Rough figures, taken from calculations and perturbed at random

| crystal | symmetry | system | theory | remark | result |
|---|---|---|---|---|---|
| diamond | - | O replacing a C atom next to P replacing a C atom | approximate HSE06 | - | binding energy (attraction positive) for O_C(+1) + P_C(+1) → O_C–P_C(+2) -0.1 eV |
| HfZrO4 | Pc | nearest-neighbor pair of W at a Hf site and substitutional Ga on the Hf sublattice, an ordered alloy | approximate HSE06 | some electrons of Ga_Hf–W_Hf(-7) may be the host's own; Ga_Hf–W_Hf(-7) may not be converged; the host may rearrange around Ga_Hf–W_Hf(-7); some electrons of Ga_Hf(-3) may be the host's own; the host may rearrange around Ga_Hf(-3); some electrons of W_Hf(-6) may be the host's own; W_Hf(-6) may not be converged; the host may rearrange around W_Hf(-6); a level of Ga_Hf–W_Hf may be missing | binding energy with the Fermi level at the conduction band's bottom 0 eV |
| β-Si3N4 | - | one H atom in an interstitial position and C occupying one N site side by side | approximate HSE06 | - | E_B (neutral) 3.94 eV |
| monoclinic ZrO2 | P21/c | Y atom occupying a Zr site paired with a missing O atom | approximate HSE06 | - | +1/0 thermodynamic level below the CBM 1.16 eV |